Estimated by a model fitted to DFT

ML-predicted r2SCAN gives S interstitial migration in zircon-type ZrSiO<sub>4</sub> (I4<sub>1</sub>/amd) (charge state 0) a migration barrier of 0.48 eV. ML-HSE06 gives Sn interstitial migration in cadmium(II) telluride (CdTe) (charge state +4) a migration barrier of 1.34 eV. ML-predicted r2SCAN gives vacancy-assisted diffusion of substitutional Ta on Si sites in 4H-carborundum (P6<sub>3</sub>mc) (charge state +1) a migration barrier of 5.67 eV. estimated HSE06 gives Sn interstitial migration in tetragonal zirconium(IV) oxide (P4<sub>2</sub>/nmc) (charge state +4) a migration barrier of 2.49 eV. surrogate r2SCAN gives Ta interstitial migration in rhombohedral lanthanum aluminium oxide (R-3c) (charge state +3) a migration barrier of 2.04 eV. ML-predicted r2SCAN predicts that B migration by the vacancy mechanism in W (Im-3m) (bcc, on W's site, paired with a vacancy of W) has a migration barrier of 1.83 eV. ML-predicted r2SCAN predicts that Hf migration by the vacancy mechanism in Si (Fd-3m) (diamond-cubic, on Si's site, paired with a vacancy of Si, charge +2) has a migration barrier of 2.1 eV. surrogate HSE06 predicts that F migration by the vacancy mechanism in ZnSe (F-43m) (zinc-blende, on Se's site, paired with a vacancy of Se, charge +1) has a migration barrier of 2.33 eV. estimated r2SCAN gives vacancy-assisted diffusion of substitutional Ga on N sites in rock salt zirconium(III) nitride (Fm-3m) a migration barrier of 3.83 eV. ML-estimated r2SCAN gives vacancy-assisted diffusion of substitutional Mn on Al sites in corundum aluminum(III) oxide (R-3c) (charge state +1) a migration barrier of 2.94 eV. ML-predicted r2SCAN gives vacancy-assisted diffusion of substitutional Ni on Al sites in aluminium nitride (AlN) (charge state -2) a migration barrier of 2.48 eV. ML-estimated HSE06 gives Cr interstitial migration in diamond-cubic carbon (Fd-3m) (charge state +2) a migration barrier of 2.33 eV. surrogate r2SCAN gives Br migration by the interstitial mechanism in CaF2 (Fm-3m) (fluorite-type, charge +1) a migration barrier of 1.06 eV. ML-HSE06 predicts that Ni interstitial migration in anatase titanium(IV) oxide (I4<sub>1</sub>/amd) (charge state 0) has a migration barrier of 0.66 eV. surrogate r2SCAN predicts that Be interstitial migration in gallium(III) antimonide (GaSb) (charge state +2) has a migration barrier of 0.4 eV. surrogate HSE06 predicts that Ag migration by the interstitial mechanism in Sc2O3 (Ia-3) (bixbyite, charge +2) has a migration barrier of 1.52 eV.